# Learned estimates of DFT results for known or invented materials (not calculations)

compound & space group & method & average electron effective mass [m_e] \\
\hline
BeTaMoO$_6$ & P4$_2$nm, tetragonal & ML-r²SCAN+U & 3 \\